Q: What does ML-r2SCAN+rVV10 and r2SCAN give for Li2Se (Fm-3m, no. 225)?
A: The hole polaron mass is 1.80 m_e.